Rough figures, taken from calculations and perturbed at random

When the F_O–Sc_Hf complex in monoclinic HfO₂ (space group No. 14) is calculated with approximate HSE06, the (+/0) donor level above the valence band is 0.3 eV.

When the F_C–N_C complex in 4H-CSi is calculated with approximate HSE06, the (0/-) acceptor level above the valence band is 2.99 eV.